{"compound": "film of largely disordered LuTi on a-HfSiO4, with 2 O/nm² at the interface", "method": "ML-r²SCAN", "remark": "a learned potential made the glass; this method failed a lab check", "EWF [eV]": 3.7}
{"compound": "film of MoHf on a-HfSiO4", "method": "ML-r²SCAN", "remark": "a learned potential made the glass; this method failed a lab check", "EWF [eV]": 4.0}
{"compound": "crystalline TaAlN2 on amorphous Al2O3", "method": "ML-r²SCAN", "remark": "a learned potential made the glass; this method failed a lab check", "EWF [eV]": 4.0}
{"compound": "film of Ag3Co on a-SiO2", "method": "ML-r²SCAN", "remark": "a learned potential made the glass; this method failed a lab check", "EWF [eV]": 4.0}
{"compound": "BaSc on amorphous HfO2", "method": "ML-r²SCAN", "remark": "a learned potential made the glass; this method failed a lab check", "EWF [eV]": 3.2}
{"compound": "film of largely disordered Si3Mg on a-HfO2, with 2 O/nm² at the interface", "method": "ML-r²SCAN", "remark": "a learned potential made the glass; this method failed a lab check", "EWF [eV]": 3.5}
{"compound": "film of In3Ru on a-SiO2", "method": "ML-r²SCAN", "remark": "a learned potential made the glass; this method failed a lab check", "EWF [eV]": 4.0}
{"compound": "film of crystalline W3Pt on a-Al2O3, with 7 O/nm² at the interface", "method": "ML-r²SCAN", "remark": "a learned potential made the glass; this method failed a lab check", "EWF [eV]": 5.2}
{"compound": "film of Ni3Ti on a-Al2O3", "method": "ML-r²SCAN", "remark": "a learned potential made the glass; this method failed a lab check", "EWF [eV]": 4.2}
{"compound": "film of Al3Au on a-ZrO2", "method": "ML-r²SCAN", "remark": "a learned potential made the glass; this method failed a lab check", "EWF [eV]": 3.6}
{"compound": "film of Ta3Ru on a-ZrO2", "method": "ML-r²SCAN", "remark": "a learned potential made the glass; this method failed a lab check", "EWF [eV]": 4.0}
{"compound": "film of BiRe on a-ZrO2", "method": "ML-r²SCAN", "remark": "a learned potential made the glass; this method failed a lab check", "EWF [eV]": 4.3}